{"formula": "AlSbF6", "sg": "P-1, No. 2", "xc": "ML-r2SCAN shifted to the HSE06 gap", "n(589 nm)": 1.59}
{"formula": "magnesium(0001)/scandium disilicate (110) stack", "xc": "ML-r2SCAN+rVV10", "shortest interatomic distance across the interface [angstrom]": 2.06}
{"formula": "AuSr6Ga2", "sg": "Fdd2, No. 43", "xc": "ML-r²SCAN", "ε2 at 1.5 eV excluding the intraband (Drude) term": 17.5}
{"formula": "YHI2", "sg": "R3m", "xc": "ML-r2SCAN+SOC", "electronic band gap at the r2SCAN+SOC level [eV]": 3.04}
{"formula": "Na2BeSi", "sg": "P-43m", "xc": "ML-HSE06", "sub-bandgap reflectance": 0.259}
{"formula": "TaGaSiNi4Ge", "sg": "P1, No. 1", "xc": "ML-r²SCAN", "reflectance (λ = 550 nm) [%]": 51.6}
{"formula": "Sc2Sb3Cu", "sg": "P6_3/mmc, No. 194", "xc": "ML-r²SCAN", "ε2 at 1.5 eV excluding the intraband (Drude) term": 23.2}
{"formula": "ZnY4", "sg": "R-3m, No. 166", "xc": "ML-r²SCAN", "transverse wave speed cT [km s⁻¹]": 2.41}
{"formula": "K2In2H6Se3S3", "sg": "P1, No. 1", "xc": "ML-HSE06+D3", "total magnetic moment per atom [Bohr magnetons per atom]": 0.000}
{"formula": "RuRhCa6", "sg": "C2/m, No. 12", "xc": "ML-r2SCAN+rVV10", "predicted Eg^SOC [eV]": 0.00}
{"formula": "Zn4H7InO5", "sg": "Cmcm", "xc": "ML-r2SCAN+rVV10", "valence-band separation Ev1 − Ev2 [eV]": 0.020}
{"formula": "Rb2SnCl6", "sg": "Fm-3m, No. 225", "xc": "ML-HSE06", "n": 1.657}
{"formula": "Sc5RhIn4", "sg": "P4/mmm, No. 123", "xc": "ML-r²SCAN", "ε2 at 1.5 eV excluding the intraband (Drude) term": 16.9}
{"formula": "Ni(HSeO3)2", "sg": "P2_1/c, No. 14", "case": "at 300 K", "xc": "ML-r2SCAN+rVV10", "heat-capacity-weighted anharmonic linewidth-to-frequency ratio in percent": 3.26}
{"formula": "InSe", "sg": "P6_3/mmc, No. 194", "case": "substitutional Te on the Se site, in the growth that favours it most", "xc": "ML-r2SCAN+rVV10 with HSE06 band edges", "remark": "further charges may be stable", "formation energy in the 0 charge state with the Fermi level at the valence band maximum [eV]": 0.09}
{"formula": "Ti3Cu3Pd2S3O22", "sg": "C2/c", "xc": "ML-r2SCAN+U", "largest on-site spin moment (sphere-integrated) [μ_B]": 0.73}